Estimates from a network trained on simulations for possibly hypothetical materials:

Task: estimate the ML-r2SCAN+rVV10 result for Y8SnP5 [I-4].
Answer: volume per atom 23.4 Å³ per atom

Task: estimate the ML-r2SCAN result for La4Zn3Al5 [No. 187].
Answer: longitudinal elastic wave velocity (vl) 4.71 km s⁻¹